Surrogate-model predictions

compound & functional & remark & work of separation (WoS) [J/m²] \\
\hline
Bi2Al4O9(010) deposited on Sb2Se3(100) & ML-estimated r²SCAN+rVV10 & - & 0.22 \\
I4/m Ti5Te4(100) on Fm-3m Xe(111) & ML-estimated r²SCAN+rVV10 & this method failed a lab check: work of separation & 0.16 \\
MgTe(10-10) deposited on BaAl2O4(0001) & ML-estimated r²SCAN+rVV10 & - & 1.18 \\
Ta2Si(101) deposited on AgAlS2(110) & ML-estimated r²SCAN+rVV10 & this method failed a lab check: work of separation & 1.94 \\
Pm-3m NbO(100) on Im-3m Fe(100) & ML-estimated r²SCAN+rVV10 & - & 5.09 \\
AlGa3N4(010) [wurtzite (11-20)] deposited on TlF(100) & ML-estimated r²SCAN+rVV10 & - & 0.59 \\
MgPd(100) deposited on TiC(100) & ML-estimated r²SCAN+rVV10 & - & 3.1 \\
Fddd BaAu2P4(001) on P3121 BeF2(10-10) & ML-estimated r²SCAN+rVV10 & - & 0.68 \\